Surrogate-model predictions

| crystal | functional | remark | work of separation [J/m²] |
|---|---|---|---|
| P6/mmm YCo5(0001) on Fm-3m Ni(100) | ML-estimated r2SCAN+rVV10 | - | 4.2 |
| Pm-3m FeCo(110) on P63/mmc ZrNi3(10-10) | ML-estimated r2SCAN+rVV10 | - | 4.3 |
| orthorhombic SrSn(010)/hexagonal Tm(10$\bar{1}$0) interface | ML-estimated r2SCAN+rVV10 | - | 1.2 |
| Pnma Ir3Si4(100) on Cmcm HfGe2(010) | ML-estimated r2SCAN+rVV10 | - | 3.1 |
| hexagonal Ti(0001)/tetragonal CaZnF$_{4}$(112) interface | ML-estimated r2SCAN+rVV10 | this method failed a lab check: work of separation | 2.2 |
| hexagonal Ti(0001)/tetragonal Cu$_{2}$CdGeSe$_{4}$(103) interface | ML-estimated r2SCAN+rVV10 | this method failed a lab check: work of separation | 3.1 |
| tetragonal Gd$_{2}$BiO$_{2}$(001)/hexagonal MoP(0001) interface | ML-estimated r2SCAN+rVV10 | - | 3.3 |
| tetragonal TaRu(111)/rhombohedral KErS$_{2}$(10$\bar{1}$4) interface | ML-estimated r2SCAN+rVV10 | this method failed a lab check: work of separation | 1.7 |